Machine-learning estimates, not calculations

Formula  Method  Remark  Work of separation [J m-2]
Pd(111) on a MoO3(100) substrate  ML-estimated r2SCAN+rVV10  this method failed a lab check: a work of adhesion's change between two substrates  0.89
P-6m2 TaN(10-10) on I4/mmm Bi2O2Te(112)  ML-estimated r2SCAN+rVV10  this method failed a lab check: work of separation  0.48